Surrogate-model predictions

Al2O3 in C2/m, As migration by the interstitial mechanism, θ-phase, charge +3
functional: ML-r2SCAN
migration barrier: 1.41 eV

SiC, Si-site Zr with an adjacent Si vacancy [-1], 4H
functional: estimated r2SCAN
migration energy: 3.73 eV

litharge-type SnO, Mn on interstitial sites, q = +3
functional: ML-estimated HSE06
energy barrier for diffusion (excluding formation): 0.76 eV

InP in F-43m, Cl_P + V_P complex [+3], zinc-blende
functional: ML-estimated HSE06
diffusion barrier: 2.17 eV

hexagonal La2O3, +1 state of the As interstitial
functional: ML-predicted r2SCAN
long-range migration barrier: 0.97 eV

bixbyite Y2O3, -4 state of Sr_Y bound to a nearest-neighbour Y vacancy
functional: ML-predicted HSE06
energy barrier for diffusion (excluding formation): 2.67 eV

garnet Y3Al5O12, Ru interstitial in charge state 0
functional: surrogate r2SCAN
hopping barrier for long-range diffusion: 0.94 eV

monoclinic HfO2, Ru interstitial carrying total charge +1
functional: surrogate HSE06
rate-limiting migration barrier: 3.19 eV

ZrSiO4 in I41/amd, Te in interstitial configuration with charge +2, zircon-type
functional: surrogate r2SCAN
diffusion barrier: 0.58 eV

zinc blende AlAs, diffusion of interstitial vanadium, doubly positive
functional: estimated r2SCAN
migration barrier: 1.69 eV

bixbyite Sc2O3, Be substituting Sc and migrating via a Sc vacancy in charge state -4
functional: ML-estimated r2SCAN
energy barrier for diffusion (excluding formation): 2.12 eV

HfSiO4, Pd_int [+4], zircon-type
functional: ML-predicted HSE06
migration barrier: 1.37 eV

Si in Fd-3m, Al migration by the interstitial mechanism, diamond-cubic, charge +3
functional: estimated r2SCAN
migration barrier: 1.01 eV

wurtzite BeO, Te(i) in charge state +1
functional: ML-r2SCAN
energy barrier for diffusion (excluding formation): 1.66 eV

CaF2, S_F bound to a nearest-neighbour F vacancy with charge 0, fluorite-type
functional: ML-r2SCAN
activation energy for migration: 1.76 eV

CdTe in F-43m, W in interstitial configuration with charge 0, zinc-blende
functional: ML-predicted r2SCAN
migration enthalpy: 0.97 eV

GaAs in F-43m, W migration by the interstitial mechanism, zinc-blende, charge +4
functional: estimated r2SCAN
migration barrier: 1.93 eV

orthorhombic NiSi, Cl on the Ni site paired with a Ni vacancy
functional: ML-r2SCAN
energy barrier for diffusion (excluding formation): 2.28 eV

TiSi2, Si-site Mn with an adjacent Si vacancy, C54
functional: surrogate r2SCAN
rate-limiting migration barrier: 1.16 eV

YOF in R-3m, +1 state of Lu in interstitial configuration, rhombohedral
functional: ML-r2SCAN
rate-limiting migration barrier: 1.77 eV

AlN in P63mc, 0 state of the interstitial Mn atom, wurtzite
functional: surrogate r2SCAN
migration energy: 1.31 eV

GeO2 in P42/mnm, Co(i) carrying total charge +1, rutile
functional: ML-HSE06
rate-limiting migration barrier: 0.49 eV

In2O3 in Ia-3, Ta migration by the interstitial mechanism, bixbyite, charge +3
functional: estimated r2SCAN
migration barrier: 1.81 eV

Ga2O3, mobile interstitial W in charge state +3, β-phase
functional: estimated HSE06
hopping barrier for long-range diffusion: 1.5 eV

BN in P63/mmc, diffusing Nb interstitials in the +2 charge state, hexagonal
functional: ML-r2SCAN
migration barrier: 0.6 eV

Ge, H_Ge–V_Ge pair carrying total charge +1, diamond-cubic
functional: ML-predicted r2SCAN
migration energy: 1.27 eV

GaSb in F-43m, Si_Ga–V_Ga pair, q = -1, zinc-blende
functional: ML-estimated HSE06
rate-limiting migration barrier: 1.82 eV

TaN in P-6m2, substitutional P on the Ta sublattice diffusing with a Ta vacancy, WC-type
functional: ML-r2SCAN
hopping barrier for long-range diffusion: 3.78 eV

C in Fd-3m, Sb migration by the interstitial mechanism, diamond-cubic, charge +1
functional: surrogate r2SCAN
migration energy: 5.78 eV

SrTiO3 in I4/mcm, As migration by the vacancy mechanism, tetragonal, on O's site, paired with a vacancy of O, charge +1
functional: ML-estimated r2SCAN
migration barrier: 1.34 eV

anatase TiO2, As substituting O and migrating via a O vacancy in charge state +1
functional: ML-r2SCAN
migration energy: 2.16 eV

MoS2 in P63/mmc, interstitially diffusing Ca in the +2 charge state, bulk 2H
functional: ML-predicted r2SCAN
migration barrier: 1.38 eV